Surrogate-model predictions

## hexagonal PdTe(101̄0) with a cubic Co₂FeAl(100) overlayer
surrogate r²SCAN+rVV10 results
interface separation energy: 2.37 J/m^2